formula & method & remark & modulus of elasticity in tension [GPa] \\
\hline
amorphous In–Sb–Te–Se (33 at.% In, 18 at.% Sb, 21 at.% Te and 28 at.% Se) & ML-r2SCAN+rVV10 & a learned potential made the glass & 30 \\